Estimated by a model fitted to DFT

When the La_C–Ge_C center in 4H-carborundum is calculated with ML-HSE06 (remark: shallow levels aren't counted), the (0/+) defect level above the top of the valence band is 1.71 eV.
We ran ML-HSE06 on the Sn_Ti–La_Ti center in anatase titania (space group I4_1/amd) (remark: shallow levels aren't counted) and found that its (0/+) defect level above the top of the valence band is 0.93 eV.
When the Na_i–Mg_In center in bixbyite indium sesquioxide (space group Ia-3) is calculated with surrogate HSE06 (remark: shallow levels aren't counted), the (0/+) defect level above the top of the valence band is 0.37 eV.
We ran surrogate r2SCAN on Ni_i diffusion in zirconium oxide (ZrO2) (space group P2_1/c) (monoclinic, q = +1) and found that its migration barrier is 2.4 eV.
When Si_i diffusion in hafnium dioxide (HfO2) (space group P2_1/c) (monoclinic, q = +2) is calculated with surrogate HSE06, the migration barrier is 2.74 eV.
When C on Hf's site next to interstitial N in HfSiO4 (space group I41/amd) is calculated with ML-estimated HSE06, the association energy for (C_Hf–N_i)[2+] formed from C_Hf[0] + N_i[2+] (positive = bound) is 3.15 eV.
We ran estimated HSE06 on V_C-mediated Bi_C diffusion in carbon (C) (space group Fd-3m) (diamond-cubic, q = +1) and found that its migration barrier is 11.31 eV.
When Be on Al's site next to La on Al's site in θ-Al2O3 (space group C2/m) is calculated with ML-estimated HSE06, the association energy for (Be_Al–La_Al)[2+] formed from Be_Al[+] + La_Al[+] (positive = bound) is 0.86 eV.
When the Ti_Al–Fe_Al center in wurtzite aluminium nitride is calculated with ML-predicted HSE06, the association energy for (Fe_Al–Ti_Al)[−] formed from Fe_Al[−] + Ti_Al[0] (positive = bound) is 0.35 eV.
We ran ML-estimated HSE06 on the Na_Si–F_O center in alpha-quartz silicon dioxide (space group P3_221) and found that its association energy for neutral defects (positive = bound) is 7.05 eV.
We ran estimated HSE06 on the O_i–B_Zr center in hafnium zirconate (HfZrO4) (space group Pc) (ordered alloy structure) and found that its association energy for (B_Zr–O_i)[+] formed from B_Zr[0] + O_i[+] (positive = bound) is 1.87 eV.
When Sb on La's site next to Sb on La's site in hexagonal La2O3 (space group P-3m1) is calculated with ML-predicted HSE06 (remark: shallow levels aren't counted), the (0/2+) defect level above the top of the valence band is 2.97 eV.